Estimated by a model fitted to DFT

Compound	Space group	System	Method	Remark	Result
wurtzite ZnO	P63mc	Ga on the Zn sublattice immediately neighbouring Sn occupying one Zn site	estimated HSE06	shallow levels aren't counted	transition level below conduction band (+3/+2) 0.57 eV
HfO2	Pca21	interstitial Pd diffusion, polar orthorhombic, charge +2	estimated r2SCAN	-	hopping barrier for long-range diffusion 2.13 eV